Calculated results with some random noise added

approximate HSE06 gives a single Zn vacancy with S substituting for O as its nearest neighbour in wurtzite ZnO (remark: S_O–v_Zn can rearrange into a lower defect) an association energy for S_O(0) + v_Zn(0) → S_O–v_Zn(0) of 2.25 eV.